Task: estimate the ML-r2SCAN with HSE06 band edges result for an As-on-Y antisite defect in YHf2As5O18 (P2_1, No. 4) (growth conditions most conducive to defect formation) (remark: further charges may be stable).
Answer: energy of defect formation with the Fermi level at the gap centre 0.96 eV

Task: estimate the ML-r2SCAN+rVV10 with HSE06 band edges result for a substitutional Pd impurity at the Zn site in ordered Mg0.25Cd0.5Zn0.25Se (I-4, No. 82) (growth conditions most conducive to defect formation) (remark: further charges may be stable).
Answer: energy of defect formation with the Fermi level at the gap centre 1.33 eV

Task: estimate the ML-r2SCAN with HSE06 band edges result for O vacancy in TlVO(SO4)2 (P212121) (in the growth that favours it most) (remark: further charges may be stable).
Answer: energy of defect formation with the Fermi level at the gap centre 0.19 eV

Q: What does an ML model of the study of a defect (r2SCAN+rVV10, against HSE06's band edges) give for a substitutional P impurity at the S site in RbYS2 (R-3m, No. 166) (remark: further charges may be stable)?
A: The defect formation energy (DFE) with EF at the center of the band gap, under defect-favoring growth conditions is 1.39 eV.

Task: estimate the ML model of the study of a defect (r2SCAN+rVV10, against HSE06's band edges) result for an interstitial Al atom in Bi2OS2 (P4/nmm, No. 129) (remark: further charges may be stable).
Answer: defect formation energy (DFE) with EF at the center of the band gap, under defect-favoring growth conditions 1.23 eV

Task: estimate the ML-r2SCAN+rVV10 with HSE06 band edges result for a substitutional Cr impurity at the Cd site in ordered CdSe0.5S0.5 (P3m1, No. 156) (growth conditions most conducive to defect formation) (remark: further charges may be stable).
Answer: energy of defect formation with the Fermi level at the gap centre 0.97 eV

Task: estimate the ML-r2SCAN with HSE06 band edges result for Se vacancy in MgCr2Se4 (Fd-3m) (in the growth that favours it most) (remark: further charges may be stable).
Answer: energy of defect formation with the Fermi level at the gap centre 1.87 eV

Task: estimate the ML-r2SCAN with HSE06 band edges result for a substitutional N impurity at the O site in CaFe2O4-type BaLa2O4 (growth conditions most conducive to defect formation) (remark: further charges may be stable).
Answer: energy of defect formation with the Fermi level at the gap centre 1.35 eV

Q: What does ML-r2SCAN with HSE06 band edges give for Sc on In's site in ScInO3 (Pnma) (in the growth that favours it most) (remark: further charges may be stable)?
A: The energy of defect formation with the Fermi level at the gap centre is 0.14 eV.

Q: What does ML-r2SCAN with HSE06 band edges give for La vacancy in SrLa2In2O7 (P42/mnm) (in the growth that favours it most) (remark: further charges may be stable)?
A: The energy of defect formation with the Fermi level at the gap centre is 1.39 eV.

Q: What does ML-r2SCAN+rVV10 with HSE06 band edges give for a substitutional As impurity at the Bi site in Cs2LiAlBi2 (Ibam, No. 72) (growth conditions most conducive to defect formation) (remark: further charges may be stable)?
A: The energy of defect formation with the Fermi level at the gap centre is 0.06 eV.

Task: estimate the ML-r2SCAN with HSE06 band edges result for the P vacancy in CuB2P3 (Cc, No. 9) (growth conditions most conducive to defect formation) (remark: further charges may be stable).
Answer: energy of defect formation with the Fermi level at the gap centre 2.79 eV

Task: estimate the ML-r2SCAN+rVV10 with HSE06 band edges result for a substitutional Cl impurity at the O site in ferrous oxide (Pca2_1, No. 29) (growth conditions most conducive to defect formation) (remark: further charges may be stable).
Answer: energy of defect formation with the Fermi level at the gap centre 2.13 eV

Task: estimate the ML-r2SCAN+rVV10 with HSE06 band edges result for the Sc vacancy in Sc2SiSe5 (P2_1/c, No. 14) (growth conditions most conducive to defect formation) (remark: further charges may be stable).
Answer: energy of defect formation with the Fermi level at the gap centre 1.05 eV

Q: What does ML-r2SCAN with HSE06 band edges give for a substitutional Ge impurity at the As site in MgAs4 (P4_12_12, No. 92) (growth conditions most conducive to defect formation) (remark: further charges may be stable)?
A: The energy of defect formation with the Fermi level at the gap centre is 0.45 eV.

Task: estimate the ML-r2SCAN+rVV10 with HSE06 band edges result for a substitutional Ni impurity at the W site in ordered W0.5Mo0.5S2 (P-3m1, No. 164) (growth conditions most conducive to defect formation) (remark: further charges may be stable).
Answer: energy of defect formation with the Fermi level at the gap centre 2.88 eV